# Learned estimates of DFT results for possibly hypothetical materials

## Li(110) deposited on LaInO$_3$(010) (orthorhombic perovskite structure)
ML-r2SCAN+rVV10 results
interface distance d$_{int}$: 0.9 Å

## Ti(0001) deposited on HfN(001) (rock salt structure)
ML-r2SCAN+rVV10 results
interface distance d$_{int}$: 2.2 Å

## Ag(111) on NiSi(210) (MnP structure)
ML-r2SCAN+rVV10 results
interface distance d$_{int}$: 1.8 Å

## RuAl(110) on Pt2Si(100) (ThH2 structure)
ML-r2SCAN+rVV10 results
interface distance d$_{int}$: 2.1 Å

## Nb(110) on NiSi2(111) (fluorite structure)
ML-r2SCAN+rVV10 results
interface distance d$_{int}$: 1.9 Å

## Pd(001) deposited on ZrSi$_2$(001) (C49 structure)
ML-r2SCAN+rVV10 results
interface distance d$_{int}$: 1.4 Å

## Pd(111) deposited on TiSi(110) (FeB structure)
ML-r2SCAN+rVV10 results
interface distance d$_{int}$: 1.5 Å

## Pt(001) on CoSi2(110) (fluorite structure)
ML-r2SCAN+rVV10 results
interface distance d$_{int}$: 1.8 Å